Machine-learning estimates, not calculations

crystal & theory & remark & ideal work of separation [J m-2] \\
\hline
tetragonal AgAlS$_2$(103) with an α-Al(111) overlayer & ML-predicted r²SCAN+rVV10 & this method failed a lab check: work of separation & 1 \\
TiAl(101) deposited on WO$_3$(001) (monoclinic tungsten trioxide type) & ML-predicted r²SCAN+rVV10 & this method failed a lab check: a work of adhesion's change between two substrates & 2.3 \\
trigonal Sb$_2$Te(0001) with a hexagonal Sr(0001) overlayer & ML-predicted r²SCAN+rVV10 & - & 1.6 \\
cubic GaSb(100) with an orthorhombic BaZnOS(001) overlayer & ML-predicted r²SCAN+rVV10 & - & 0.6 \\
cubic NaBr(110) with a hexagonal MoC(10-10) overlayer & ML-predicted r²SCAN+rVV10 & this method failed a lab check: work of separation & 0.5 \\
trigonal Ag$_2$F(01-11) with a B2 TiTc(100) overlayer & ML-predicted r²SCAN+rVV10 & - & 3.1 \\
tetragonal NaMgAs(001) with a cubic TiW(100) [bcc (100)] overlayer & ML-predicted r²SCAN+rVV10 & this method failed a lab check: work of separation & 0.8 \\
cubic Ti$_2$C(111) with a hexagonal Be(0001) overlayer & ML-predicted r²SCAN+rVV10 & - & 4.4 \\
cubic CaO(100) with a HfO$_2$(001) (Pbca) overlayer & ML-predicted r²SCAN+rVV10 & - & 1.4 \\
C-type Gd$_2$O$_3$(110) with an antiperovskite K$_3$OI(110) overlayer & ML-predicted r²SCAN+rVV10 & - & 1.5 \\
L12 VRh$_3$(110) with a trigonal Ti$_6$O(10-10) overlayer & ML-predicted r²SCAN+rVV10 & - & 6.1 \\
Pm-3m TiTc(100) on Pm-3m PdCu3(110) & ML-predicted r²SCAN+rVV10 & - & 3.8 \\